Machine-learning estimates for materials that may not exist (not simulated directly):

According to ML-r2SCAN+rVV10 with HSE06 band edges, monolayer SnSe on Cu(100) (remark: this method failed a lab check) has an n-SBH of 0.6 eV.